Estimates from a network trained on simulations (not calculations)

[an ML model of a dielectric-dependent hybrid with spin–orbit coupling] interface of La0.5Y0.5ScO3 with K0.5Na0.5SbO3 on K0.5Ag0.5Ta0.5Nb0.5O3(001) (remark: this method failed a lab check): conduction band offset of the second layer with respect to the first layer = -4.04 eV
[an ML model of a dielectric-dependent hybrid with spin–orbit coupling] interface of YGaO3 with strontium hafnate on SrZrO3(001) (remark: this method failed a lab check): conduction band offset of the second layer with respect to the first layer = 0.72 eV
[an ML model of a dielectric-dependent hybrid with spin–orbit coupling] interface of barium titanate with LaAl0.25Sc0.75O3 on KTaO3(001) (remark: this method failed a lab check): conduction band offset of the second layer with respect to the first layer = 2.90 eV
[an ML model of a dielectric-dependent hybrid with spin–orbit coupling] interface of lanthanum aluminate with K0.5Ag0.5Ta0.25Nb0.75O3 on LSAT(001) (remark: this method failed a lab check): conduction band offset of the second layer with respect to the first layer = -2.39 eV
[an ML model of a dielectric-dependent hybrid with spin–orbit coupling] interface of β-(In0.125Ga0.875)2O3 with β-(Al0.75In0.25)2O3 on β-Al0.75In0.25GaO3(010) (remark: this method failed a lab check): conduction band offset of the second layer with respect to the first layer = 1.05 eV
[an ML model of a dielectric-dependent hybrid with spin–orbit coupling] KNb0.75Sb0.25O3/NaSbO3 on Ba0.5Pb0.5TiO3(001) (remark: this method failed a lab check): conduction band offset of the second layer with respect to the first layer = -0.70 eV
[an ML model of a dielectric-dependent hybrid with spin–orbit coupling] β-AlIn0.25Ga0.75O3/β-Al0.75In0.5Ga0.75O3 on β-AlGaO3(001) (remark: this method failed a lab check): conduction band offset of the second layer with respect to the first layer = -0.57 eV
[an ML model of a dielectric-dependent hybrid with spin–orbit coupling] interface of β-AlIn0.5Ga0.5O3 with β-Al1.5In0.25Ga0.25O3 on β-Ga2O3(−201) (remark: this method failed a lab check): conduction band offset of the second layer with respect to the first layer = 0.71 eV
[an ML model of a dielectric-dependent hybrid with spin–orbit coupling] interface of SrZr0.25Hf0.75O3 with SrHf0.25Ti0.75O3 on SrZrO3(001) (remark: this method failed a lab check): conduction band offset of the second layer with respect to the first layer = -2.04 eV
[an ML model of a dielectric-dependent hybrid with spin–orbit coupling] interface of KTa0.5Nb0.5O3 with Ba0.5Pb0.5TiO3 on SrSn0.75Ti0.25O3(001) (remark: this method failed a lab check): conduction band offset of the second layer with respect to the first layer = 0.09 eV
[an ML model of a dielectric-dependent hybrid with spin–orbit coupling] BaZr0.5Sn0.5O3/KTaO3 on KTaO3(001) (remark: this method failed a lab check): conduction band offset of the second layer with respect to the first layer = -2.72 eV
[an ML model of a dielectric-dependent hybrid with spin–orbit coupling] interface of Sr0.5Pb0.5TiO3 with LaAl0.5Sc0.5O3 on SrTiO3(001) (remark: this method failed a lab check): conduction band offset of the second layer with respect to the first layer = 2.70 eV
[an ML model of a dielectric-dependent hybrid with spin–orbit coupling] interface of SrZr0.25Ge0.75O3 with calcium stannate on PrScO3(001) (remark: this method failed a lab check): conduction band offset of the second layer with respect to the first layer = -0.35 eV
[an ML model of a dielectric-dependent hybrid with spin–orbit coupling] interface of β-AlGaO3 with β-Al0.25In0.25Ga1.5O3 on β-Al1.25Ga0.75O3(−201) (remark: this method failed a lab check): conduction band offset of the second layer with respect to the first layer = -0.87 eV
[an ML model of a dielectric-dependent hybrid with spin–orbit coupling] interface of BaTi0.5Ge0.5O3 with AgNbSe3 on LSAT(001) (remark: this method failed a lab check): conduction band offset of the second layer with respect to the first layer = -1.41 eV
[an ML model of a dielectric-dependent hybrid with spin–orbit coupling] interface of lanthanum scandate with CaZr0.75Ti0.25O3 on PbHfO3(001) (remark: this method failed a lab check): conduction band offset of the second layer with respect to the first layer = -1.65 eV
[an ML model of a dielectric-dependent hybrid with spin–orbit coupling] interface of β-Al1.25In0.25Ga0.5O3 with β-(Al0.75In0.25)2O3 on β-Al0.5Ga1.5O3(010) (remark: this method failed a lab check): conduction band offset of the second layer with respect to the first layer = 0.03 eV
[an ML model of a dielectric-dependent hybrid with spin–orbit coupling] interface of Ba0.5Ca0.5Zr0.75Sn0.25O3 with BaSn0.5Ge0.5O3 on PbHf0.25Sn0.75O3(001) (remark: this method failed a lab check): conduction band offset of the second layer with respect to the first layer = -3.80 eV
[an ML model of a dielectric-dependent hybrid with spin–orbit coupling] SrHfO3/KTa0.5Sb0.5O3 on K0.5Ag0.5TaO3(001) (remark: this method failed a lab check): conduction band offset of the second layer with respect to the first layer = -1.44 eV
[an ML model of a dielectric-dependent hybrid with spin–orbit coupling] K0.5Ag0.5Ta0.75Nb0.25O3/BaTiO3 on SrZr0.25Hf0.75O3(001) (remark: this method failed a lab check): conduction band offset of the second layer with respect to the first layer = -0.08 eV
[an ML model of a dielectric-dependent hybrid with spin–orbit coupling] interface of sodium niobate with lanthanum aluminate on PbHf0.5Ge0.5O3(001) (remark: this method failed a lab check): conduction band offset of the second layer with respect to the first layer = 1.98 eV
[an ML model of a dielectric-dependent hybrid with spin–orbit coupling] interface of LaAl0.5Lu0.5O3 with barium titanate on NaTaO3(001) (remark: this method failed a lab check): conduction band offset of the second layer with respect to the first layer = -3.42 eV
[an ML model of a dielectric-dependent hybrid with spin–orbit coupling] interface of Ba0.5Sr0.5ZrO3 with lead titanate on KTa0.25Nb0.75O3(001) (remark: this method failed a lab check): conduction band offset of the second layer with respect to the first layer = -1.64 eV
[an ML model of a dielectric-dependent hybrid with spin–orbit coupling] interface of Ba0.5Pb0.5TiO3 with lead hafnate on KTaO3(001) (remark: this method failed a lab check): conduction band offset of the second layer with respect to the first layer = 0.38 eV
[an ML model of a dielectric-dependent hybrid with spin–orbit coupling] interface of Ba0.5Sr0.5Zr0.25Sn0.75O3 with PbZr0.25Sn0.75O3 on NdGaO3(001) (remark: this method failed a lab check): conduction band offset of the second layer with respect to the first layer = -0.92 eV
[an ML model of a dielectric-dependent hybrid with spin–orbit coupling] interface of lead titanate with Ba0.5Pb0.5SnO3 on PbSnO3(001) (remark: this method failed a lab check): conduction band offset of the second layer with respect to the first layer = -0.30 eV
[an ML model of a dielectric-dependent hybrid with spin–orbit coupling] interface of barium stannate with lead titanate on NdGaO3(001) (remark: this method failed a lab check): conduction band offset of the second layer with respect to the first layer = 0.29 eV
[an ML model of a dielectric-dependent hybrid with spin–orbit coupling] interface of lead hafnate with Sr0.5Pb0.5ZrO3 on YLuO3(001) (remark: this method failed a lab check): conduction band offset of the second layer with respect to the first layer = 1.03 eV
[an ML model of a dielectric-dependent hybrid with spin–orbit coupling] KNbO3/NaTa0.5Nb0.5O3 on SrZr0.5Sn0.5O3(001) (remark: this method failed a lab check): conduction band offset of the second layer with respect to the first layer = 0.47 eV
[an ML model of a dielectric-dependent hybrid with spin–orbit coupling] interface of β-(In0.25Ga0.75)2O3 with β-AlGaO3 on β-Al0.5Ga1.5O3(010) (remark: this method failed a lab check): conduction band offset of the second layer with respect to the first layer = 1.68 eV
[an ML model of a dielectric-dependent hybrid with spin–orbit coupling] interface of β-AlGaO3 with β-Al1.5In0.25Ga0.25O3 on β-AlGaO3(−201) (remark: this method failed a lab check): conduction band offset of the second layer with respect to the first layer = 0.12 eV
[an ML model of a dielectric-dependent hybrid with spin–orbit coupling] interface of silver niobate with potassium tantalate on SrZr0.5Sn0.5O3(001) (remark: this method failed a lab check): conduction band offset of the second layer with respect to the first layer = 0.66 eV